At the ML-r2SCAN+U level, the monoclinic NiO16Se2Sr5Ta2(010) surface (space group Cc) (from the bulk band edges) shows an ionization potential of 5.48 eV.
According to ML-r2SCAN, the triclinic LuMgO6SrTa(1-12) surface (space group P-1) has an ionization potential of 6.03 eV.
According to ML-r2SCAN, monoclinic IPr3S8Si2 (space group C2/c) (remark: 4f levels left out) has an estimated band gap of 2.96 eV.
At the ML-r2SCAN+rVV10 level, InGaP2(100) [P-4m2] [zincblende (110)] deposited on Si(111) [Fd-3m], lattice match 4 (remark: this method failed a lab check) shows a work of separation of 2.09 J/m².
According to ML-r2SCAN, PbZrO3 (space group I4/m) has a bulk modulus of 55 GPa.
At the ML-r2SCAN+rVV10 with HSE06 band edges level, TbN(100) [Fm-3m] covered by MgMoN2(10-12) [P6_3/mmc] (remark: 4f levels left out) shows a valence offset (film less substrate) of 0.54 eV.
According to ML-r2SCAN+rVV10 with HSE06 band edges, WSi2(001) [I4/mmm] on a ZnO(11-20) [P6_3mc] substrate (remark: this method failed a lab check) has an electron barrier of -0.12 eV.
According to ML-r2SCAN+rVV10, the rhombohedral BaMgTe2(10-14) surface (space group R-3m) has an ionization potential of 4.57 eV.
At the ML-r2SCAN+rVV10 level, CaF2(111) [Fm-3m] deposited on Bi2GeTe4(0001) [R-3m] (remark: this method failed a lab check) shows a work of separation of 0.22 J/m².
According to ML-r2SCAN, amorphous hafnium scandium oxide (Hf0.83Sc0.17O1.915) (remark: a learned potential made the glass) has a static dielectric constant of 19.4.
According to ML-r2SCAN with HSE06 band edges, zinc-site nickel in tetragonal F2Zn (space group P4_2/mnm) (remark: further charges may be stable) has a transition level above valence band (0/-1) of 5.91 eV.
According to ML-r2SCAN, cubic MnNbRhRu (space group F-43m) has a shear modulus of 93 GPa.